tantalum ruthenium arsenide (TaRuAs) in No. 216 by ML-r2SCAN meta-GGA → G-modulus 75 GPa